# ML estimates (not simulated directly)

crystal & symmetry & theory & stiffness matrix element C$_{66}$ [GPa] \\
\hline
tetragonal NbIr$_2$Cu & I4/mmm & ML-DFT (r2SCAN) & 174 \\